Surrogate-model predictions

compound, theory, remark, result
Fm-3m PbSe(110)/I-42d CdSnAs2(110) junction, ML-predicted r2SCAN+rVV10, -, work of separation per unit area 0.87 J/m²
Immm Na2PtO2(001)/F-43m HfPdSn(110) junction, ML-predicted r2SCAN+rVV10, -, work of separation per unit area 1.52 J/m²
TiN(001) on Al2O3(100) (β-gallia structure), ML-predicted r2SCAN+rVV10, this method failed a lab check: a work of adhesion's change between two substrates, interface separation energy 0.61 J/m²
Sc(0001)/B-terminated NbB2(0001) (aluminium diboride type) stack, ML-predicted r2SCAN+rVV10, "this method has passed no lab check, and failed one on pairs that react", interface separation energy 6.57 J/m²
P3121 GaPO4(10-12)/P3121 GeO2(10-11) junction, ML-predicted r2SCAN+rVV10, -, work of separation per unit area 1.68 J/m²
R-3m LiPb(11-20)/Fm-3m Pd(100) junction, ML-predicted r2SCAN+rVV10, -, work of separation per unit area 2.92 J/m²
Pm-3m PdCu3(111)/F-43m InSb(110) junction, ML-predicted r2SCAN+rVV10, this method failed a lab check: work of separation, work of separation per unit area 1.65 J/m²
Cmcm CaTi2O4(010)/P63/mmc Tl(0001) junction, ML-predicted r2SCAN+rVV10, -, work of separation per unit area 1.15 J/m²
P63/mmc Nb2AlC(0001)/I-42d CuGaTe2(103) junction, ML-predicted r2SCAN+rVV10, this method failed a lab check: work of separation, work of separation per unit area 2.87 J/m²
P4/mmm NbIr(101)/P6222 NbGe2(10-11) junction, ML-predicted r2SCAN+rVV10, -, work of separation per unit area 3.55 J/m²
Pm-3m CoAl(110)/P-3m1 Ge2As2Te5(0001) junction, ML-predicted r2SCAN+rVV10, this method failed a lab check: work of separation, work of separation per unit area 1.39 J/m²
I-42d CuAlTe2(001)/Pnma MoO3(100) junction, ML-predicted r2SCAN+rVV10, -, work of separation per unit area 0.16 J/m²
Pm-3m RuAl(110) on Fm-3m ErAs(100), ML-predicted r2SCAN+rVV10, -, work of separation per unit area 2.37 J/m²
Fm-3m NiSi2(111)/Pm-3m SmRh(110) junction, ML-predicted r2SCAN+rVV10, -, work of separation per unit area 2.9 J/m²
Fm-3m ThN(100) on P-6m2 LiPd(0001), ML-predicted r2SCAN+rVV10, -, work of separation per unit area 3.19 J/m²
R-3m BaSiF6(10-10)/P42/nmc ZrO2(001) junction, ML-predicted r2SCAN+rVV10, -, work of separation per unit area 0.47 J/m²
C2/c Ta6S(001)/Fm-3m NiSi2(111) junction, ML-predicted r2SCAN+rVV10, -, work of separation per unit area 4.16 J/m²
Pm-3m Sc3InN(110) on Fm-3m BaF2(110), ML-predicted r2SCAN+rVV10, this method failed a lab check: work of separation, work of separation per unit area 1.63 J/m²
Immm V3B4(112)/P6/mmm TaB2(10-11) junction, ML-predicted r2SCAN+rVV10, -, work of separation per unit area 3.48 J/m²
P-6m2 TaN(10-11)/P-3m1 Ta2C(01-11) junction, ML-predicted r2SCAN+rVV10, -, work of separation per unit area 3.96 J/m²
Pm-3m TaIr3(111) on P63/mmc Cd(0001), ML-predicted r2SCAN+rVV10, -, work of separation per unit area 2.65 J/m²
Pm-3m HoHg(110)/P-3m1 SrMg2As2(0001) junction, ML-predicted r2SCAN+rVV10, this method failed a lab check: work of separation, work of separation per unit area 1.3 J/m²
P213 PtAl(111)/P63/mmc WSe2(0001) junction, ML-predicted r2SCAN+rVV10, this method failed a lab check: work of separation, work of separation per unit area 0.91 J/m²
Pmmn RuB2(001)/Pnma Ru2Si(001) junction, ML-predicted r2SCAN+rVV10, -, work of separation per unit area 4.32 J/m²